Surrogate-model predictions

formula & functional & work of separation (WoS) [J/m2] \\
\hline
P-6m2 WN(10-10) on P63/mmc Tm(10-11) & ML-predicted r2SCAN+rVV10 & 3.75 \\